ML estimates for known or invented materials (not calculations):

ML-r2SCAN+rVV10 run on AlF3(11−20) (rhombohedral trifluoride type) covered by Os(0001) (remark: this method failed a lab check) finished: separation work = 0.35 J/m²
ML-r²SCAN run on Ti8VGe2 (C2/m) finished: E_form = -0.28 eV atom⁻¹
ML-r2SCAN with HSE06 band edges run on Mg2La on 6H-SiC(000-1) (remark: this method failed a lab check) finished: electron injection barrier = 1.45 eV
ML-r²SCAN run on Sb (Fm-3m), single manganese impurity atom finished: solution energy relative to the elemental solute = 0.09 eV
ML-r2SCAN with HSE06 band edges run on CaMg2 on Ge(001) (remark: this method failed a lab check) finished: electron injection barrier = 0.27 eV
ML-HSEsol run on Cr2Hg3Tl2S2Cl6 (P-1) finished: estimated band gap = 1.82 eV
ML-r²SCAN run on Be5Al2As6 (Pbam) finished: r2SCAN-BTE orientationally averaged lattice thermal conductivity at 300 K in the isotopically pure limit = 11.4 W/m-K
ML-r²SCAN run on melt-quenched amorphous Si76B15Nb9 (remark: a learned potential made the glass) finished: mass per unit volume = 4.19 g/cm^3
ML-r2SCAN+rVV10 with HSE06 band edges run on MoSi2(001) [I4/mmm]/Ge2Sb2Te5(0001) [P-3m1] interface (remark: this method failed a lab check) finished: electron injection barrier = 0.02 eV
ML-r²SCAN run on amorphous SiO2/HfO2 with an oxide layer of 75% Gd and 25% Ra (remark: a learned potential made the glass; this method failed a lab check; the HfO2 is largely crystalline) finished: threshold-voltage change (ΔV_TH) = -0.667 V
ML-HSE06 + spin-orbit coupling run on AlN/InGaN (In content 12.5%) heterojunction grown on ZnO(0001) (remark: this method failed a lab check) finished: E_c(In0.125Ga0.875N) - E_c(AlN) = -1.58 eV
ML-r2SCAN+rVV10 run on C10H10K2O8W2 (P21/c) finished: effective mass of electrons = 9.1 m_0